Machine-learning estimates, not calculations

Task: estimate the ML-estimated r²SCAN+rVV10 result for SiGe(110) (F-43m)/CaCd2Sb2(0001) (P-3m1).
Answer: work per unit area to separate the interface into two free surfaces 1.06 J/m²

Q: What does ML-estimated r²SCAN+rVV10 give for TbMg(110) (Pm-3m)/Sr2SnS4(100) (Ama2) (remark: this method failed a lab check: work of separation)?
A: The work per unit area to separate the interface into two free surfaces is 1.43 J/m².

Task: estimate the ML-estimated r²SCAN+rVV10 result for AlAs(110) (F-43m)/RbAu(110) (Pm-3m).
Answer: work per unit area to separate the interface into two free surfaces 0.81 J/m²

Q: What does ML-estimated r²SCAN+rVV10 give for IrO2(101) (P42/mnm)/Sc2C(0001) (P-3m1)?
A: The work per unit area to separate the interface into two free surfaces is 5.29 J/m².

Task: estimate the ML-estimated r²SCAN+rVV10 result for KCl(100) (Fm-3m)/AlN(0001)B (P63mc).
Answer: work per unit area to separate the interface into two free surfaces 0.85 J/m²

Task: estimate the ML-estimated r²SCAN+rVV10 result for Ti(0001) on ZrSiO4(101) (zircon structure) (remark: this method failed a lab check: a work of adhesion's change between two substrates).
Answer: reversible work per unit area to separate the interface into two free surfaces 2.48 J/m²

Task: estimate the ML-estimated r²SCAN+rVV10 result for CaAg(010) (Cmcm)/NiS(10-11) (R3m).
Answer: work per unit area to separate the interface into two free surfaces 2.45 J/m²

Q: What does ML-estimated r²SCAN+rVV10 give for K(110) (Im-3m)/IrSb3(110) (Im-3) (remark: this method failed a lab check: work of separation)?
A: The work per unit area to separate the interface into two free surfaces is 1.22 J/m².

Task: estimate the ML-estimated r²SCAN+rVV10 result for ZrPtGe(100) (Pnma)/Hf(0001) (P63/mmc).
Answer: work per unit area to separate the interface into two free surfaces 3.92 J/m²

Q: What does ML-estimated r²SCAN+rVV10 give for Rh(111)/RuB2(110) (remark: this method has passed no lab check, and failed one on pairs that react)?
A: The reversible work per unit area to separate the interface into two free surfaces is 4.53 J/m².

Task: estimate the ML-estimated r²SCAN+rVV10 result for VIr3(100) (Pm-3m)/TiS3(001) (P21/m) (remark: this method failed a lab check: work of separation).
Answer: work per unit area to separate the interface into two free surfaces 2.66 J/m²

Task: estimate the ML-estimated r²SCAN+rVV10 result for Os(0001)/La2SiO5(100) (remark: this method failed a lab check: a work of adhesion's change between two substrates).
Answer: reversible work per unit area to separate the interface into two free surfaces 1 J/m²